CdCa3Ti4O12 (space group Pm, monoclinic) was studied in ML-r2SCAN, where its heat of formation equals -3.23 eV atom⁻¹.
Within ML-r²SCAN+rVV10, Pd(111) on top of fluorite-structured ThO2(111) (remark: this method failed a lab check) is found to have a W_sep of 1.33 J/m2.
Within ML-r2SCAN, Y3Ti2B8N (space group P-6m2) is found to have a r2SCAN plasma frequency of 3.32 eV.
C16H16BrNO (space group P21, monoclinic) was studied in ML-r²SCAN+rVV10, where its electron effective mass m* equals 6.1 m_e.
Li2CuIn (space group F-43m) was studied in ML-r2SCAN, where its incompressibility equals 53 GPa.
NbSn2 on a Ge(100) substrate was studied in ML-r²SCAN with HSE06 band edges (remark: this method failed a lab check), where its n-type Schottky barrier height equals 0.64 eV.
Nickel dissolved at low concentration in Sn (space group Fd-3m, cubic) was studied in ML-r2SCAN, where its solution energy E_sol (elemental solute reference) equals 1.28 eV.
A dilute Ca solute in Ga (space group I4/mmm) was studied in ML-r2SCAN, where its solution energy E_sol (elemental solute reference) equals -0.87 eV.
Within ML-r²SCANh, LaYb4AsO9 (space group I-4) is found to have a static ε_r of 23.1.
Within ML-r²SCAN+rVV10, Ag(111) on top of Ta-terminated 211 MAX-structured Ta2AlC(0001) (remark: this method failed a lab check) is found to have a W_sep of 3.34 J/m2.
Within ML-r2SCAN, Mg9Zn2Sb4H8Pd8 (space group P1, triclinic) is found to have an incompressibility of 81 GPa.
Cu3NbTe2Se2 (space group Cmm2, orthorhombic) (temperature: 300 K) was studied in ML-r2SCAN, where its lattice contribution to thermal conductivity in the isotopically pure limit equals 5.1 W/(m K).
Within ML-HSE06, on the structure from r²SCAN+rVV10, Co2InRh3S8 (space group R-3m, rhombohedral) is found to have a high-frequency dielectric constant (HSE06) of 11.3.
Rb2ZnSnTe4 (space group I-4, tetragonal) was studied in ML-r2SCAN, where its clamped-ion permittivity ε_∞ computed with the r2SCAN functional equals 6.19.
Y2Mg15Ga6Bi2As18 (space group Cm) was studied in ML-r2SCAN, where its ħω_p equals 0.86 eV.
The (11-20) surface of Mo2OsIr2N (space group P3m1, trigonal) was studied in ML-LDA, where its specific surface energy equals 3.40 J/m2.
Within ML-r²SCAN with hybrid band edges, the interface between a-Hf0.6Ge0.4O2 and monolayer MoSe2 (remark: a learned potential made the glass; this method failed a lab check) is found to have a conduction-edge offset (barrier for electrons) of 1.24 eV.
Nd4Si3Se12 (space group R3c, rhombohedral) was studied in ML-HSE06 (remark: 4f levels left out), where its estimated electronic band gap equals 2.61 eV.
a Mg2Si(111)/Zn2V2O7(110) junction was studied in ML-r²SCAN+rVV10 (remark: this method failed a lab check), where its W_sep equals 1.14 J/m2.
Within ML-r²SCAN+rVV10, the (110) surface of ZrAl (space group Cmcm, orthorhombic) is found to have a work function φ of 3.70 eV.
Within ML-r2SCAN, a-Fe51Zr16Si9P24 (at.%) (remark: a learned potential made the glass) is found to have a per-atom formation energy of -0.41 eV atom⁻¹.
The (112) surface of Mo5GeAl2 (space group I4/mcm, tetragonal) was studied in ML-r2SCAN, where its work function φ equals 4.17 eV.
Within ML-HSE06+SOC, Al0.125Ga0.875As0.75Sb0.25/Al0.125Ga0.875As0.5625Sb0.4375 on InAs0.875Sb0.125(001) (remark: this method failed a lab check) is found to have a valence band step from Al0.125Ga0.875As0.5625Sb0.4375 to Al0.125Ga0.875As0.75Sb0.25 of -0.01 eV.
Within an ML model of the study of a defect (r²SCAN, against HSE06's band edges), the rhodium interstitial in Ca3Al3SbSi2O14 (space group P321, trigonal) (remark: further charges may be stable) is found to have a defect formation energy (DFE) with E_F at the center of the band gap, under defect-favoring growth conditions of 3.92 eV.
Within an ML model of a learned potential, amorphous Sb23Te77 is found to have a volumetric mass density of 6.09 g/cm^3.
The (110) surface of C6H12Cl2GeTe2 (space group Cmc21, orthorhombic) (from the bulk band edges) was studied in ML-r²SCAN+rVV10, where its valence band maximum below the vacuum level equals 4.69 eV.
Within ML-r2SCAN, Na6Zn2Sn3HgS12 (space group C2/m, monoclinic) (remark: without LO-TO splitting) is found to have a maximum zone-center phonon frequency (no LO-TO splitting) of 344 cm-1.
the In0.25Ga0.75As0.125Sb0.875/Al0.375In0.625As interface (substrate: InP(001)) was studied in ML-HSE06+SOC (remark: this method failed a lab check), where its conduction band step from In0.25Ga0.75As0.125Sb0.875 to In0.625Al0.375As equals -0.31 eV.
Ca7NiThV7O32 (space group P1, triclinic) was studied in ML-r²SCANh, where its estimated electronic band gap equals 2.17 eV.
AgMnCrS4 (space group Imma) was studied in ML-r2SCAN, where its bulk resistivity at room temperature equals 94 μΩ·cm.
Within ML-r²SCAN+rVV10 with HSE06 band edges, a bismuth atom occupying a tellurium lattice site in InGeTe3 (space group P-31m, trigonal) (growth conditions giving the lowest defect formation energy) (remark: further charges may be stable) is found to have a defect formation enthalpy with the Fermi energy at midgap of 1.13 eV.
Within ML-r²SCAN+rVV10, Mg5TeSe2S2 (space group I-4m2) is found to have an isotopically pure average lattice thermal conductivity at 300 K (r2SCAN, BTE) of 10.4 W/(m K).